Surrogate-model predictions

CuPd(110) on PtSi(011) (MnP structure); ML-estimated r²SCAN+rVV10 (remark: this method has passed no lab check, and failed one on pairs that react); separation work: 3.16 J/m^2
tetragonal VNi3 (001) grown on AlB2-type YbSi2 (11-20); ML-estimated r²SCAN+rVV10; ideal work of separation (W_sep): 3.34 J/m^2
R-3m Pt3Te4(0001) on P-6m2 MoC(10-10); ML-estimated r²SCAN+rVV10; ideal work of separation (W_sep): 1.12 J/m^2
orthorhombic PtGe (001) grown on scheelite-type ZrGeO4 (103); ML-estimated r²SCAN+rVV10 (remark: this method failed a lab check: work of separation); ideal work of separation (W_sep): 1.36 J/m^2
C15 ScNi2 (110) grown on hexagonal NbAu2 (10-10); ML-estimated r²SCAN+rVV10; ideal work of separation (W_sep): 4.4 J/m^2
orthorhombic CoB (110) grown on orthorhombic Pd3Te2 (010); ML-estimated r²SCAN+rVV10; ideal work of separation (W_sep): 2.75 J/m^2
interface between CuAu (101) and rutile-structured RuO2 (100); ML-estimated r²SCAN+rVV10 (remark: this method has passed no lab check, and failed one on pairs that react); separation work: 1.44 J/m^2
tetragonal FeNi (101) grown on cubic InP (111)A; ML-estimated r²SCAN+rVV10 (remark: this method failed a lab check: work of separation); ideal work of separation (W_sep): 2.23 J/m^2